Throughout this document, values are a machine-learned model's estimates of what the named functional would produce, not calculations or measurements. Some random noise has been added.

The value we adopt for the surrogate DFT (r2SCAN) relaxed interfacial work of separation of Au(001) on PtCoO2(01-12) with C at a coverage of 2/3 ML where the two meet (remark: not checked against measurements) is about 0.2 J/m².
Note on a layer of Sn(100) on a substrate of ε-TaN-type TaN(10-11) with 9.0 atoms of Cr per square nanometre sandwiched between them (remark: this method has passed no lab check, and failed one on pairs that react): film-substrate work of separation (including relaxation, with the impurity remaining on the surface where it is more stable) with surrogate r²SCAN+rVV10 is about 3.18 J/m².
The entry for Fe(110) on MoB(112) with an amount of C equivalent to 3/4 ML between them (remark: this method has passed no lab check, and failed one on pairs that react) records the surrogate r²SCAN+rVV10 relaxed work of separation as about 2.8 J/m².
Checked the surrogate r²SCAN+rVV10 impurity-modified work of separation for Cu3Au(111) on tetragonal zirconia-type ZrO2(101) with 8.8e14 Cl atoms per square centimetre trapped beneath the film (remark: this method failed a lab check: a work of adhesion's change between two substrates) and got 0.5 J/m².
What does surrogate DFT (r2SCAN) give for the relaxed separation energy per unit area of an overlayer of Ag(001) on rutile-type GeO2(100) with 9.2e14 H atoms per square centimetre at the buried interface (remark: not checked against measurements)? 0.1 J/m².
Note on La2SiO5(-101) covered first with an amount of P equivalent to 0.48 ML and then with Mo(110) (remark: not checked against measurements): relaxed separation energy per unit area with surrogate DFT (r2SCAN) is 0.2 J/m².
For WB(110) coated with Sn(100), with 5.4e14 C atoms per square centimetre at the boundary (remark: this method has passed no lab check, and failed one on pairs that react), the work of separation at the surrogate r²SCAN+rVV10 level of theory is about 1.6 J/m².
Next is an interface holding 5.8 atoms of B per square nanometre between Mo(110) and Pd-terminated PdCoO2(0001) (remark: this method has passed no lab check, and failed one on pairs that react), where surrogate r²SCAN+rVV10 puts the interfacial work of separation at 5.4 J/m².
Estimated relaxed separation work for Sn(100) deposited over 4.1 atoms of Cl per square nanometre on V-terminated SrVO3(001) (remark: not checked against measurements) (surrogate DFT (r2SCAN)): 0.4 J/m².
